Machine-learning estimates for known or invented materials (not calculations):

compound, space group, system, functional, remark, result
Pnma MoGe2(001) on R-3 ZnPtF6(01-12), -, -, ML-r²SCAN+rVV10, this method failed a lab check, work of separation per unit area 1.82 J m⁻²
amorphous La59Sr41 oxide, -, -, ML-r²SCAN with HSE06's shift, a learned potential made the glass; this method failed a lab check, estimated Tauc band gap 4.40 eV
As4Ga2Sr3(10-1) surface, C2/c, -, ML-r²SCAN+rVV10, -, E_vac − E_VBM 3.88 eV
(In2O3)0.603(SiO2)0.347(Ga2O3)0.05 glass, -, -, ML-r²SCAN, a learned potential made the glass, total dielectric constant (electronic + ionic) 13.2
ErCuS2, P212121, -, ML-r²SCAN, -, shear modulus G 37.3 GPa
amorphous As19Te65Se16, -, -, an ML model of a learned potential, -, mass density ρm 5.39 g/cm3
Ni4Ta3W2, R-3m, -, ML-r²SCAN, -, shear modulus G 118 GPa
Bi3Mg2O14Sb3(01-18) surface, R-3m, -, ML-r²SCAN, -, E_vac − E_VBM 5.94 eV
CaRbSb(102) surface, Pnma, -, ML-r²SCAN+rVV10, -, surface energy γ 0.50 J m⁻²
R32 Ni3Se2(10-11) on Pnma MoO3(100), -, -, ML-r²SCAN+rVV10 with HSE06 band edges, this method failed a lab check, φBn 0.27 eV
(Y2O3)0.509(P2O5)0.246(SiO2)0.246 glass, -, -, ML-r²SCAN+rVV10, a learned potential made the glass, Young's modulus of elasticity 89 GPa
ScGe/InGaAs2(001) Schottky junction, -, -, ML-r²SCAN, -, interfacial energy γ -0.30 J m⁻²
amorphous Y0.6La0.4O1.5 on top of ML MoS2, -, -, ML-r²SCAN with hybrid band edges, a learned potential made the glass; this method failed a lab check, "conduction band offset (CBO, Y0.6La0.4O1.5 minus MoS2) 3.63 eV"
ordered ZnTe0.6Se0.4, P-4m2, calculated at 300 K, ML-r²SCAN+rVV10, -, lattice thermal conductivity without isotope scattering 10.5 W/(m K)
BaF6MgNi, P-31c, -, ML-HSE06, -, estimated bandgap energy 6.67 eV
Rb3Mn(CO3)F6, P63/mmc, -, ML-r²SCAN, -, high-frequency dielectric constant ε∞ (r2SCAN) 2.21